Machine-learning estimates, not calculations

* cubic Y2O3, complex of La at the Y position and W at the Y position: ML-HSE06 binding energy (positive if they attract) (La_Y(0) + W_Y(0) → La_Y–W_Y(0)) 0.23 eV
* zinc-blende SiGe, complex of As at the Si position and La at the Si position, ordered mixed crystal: surrogate HSE06 binding energy (positive if they attract) (between neutral defects) 1.08 eV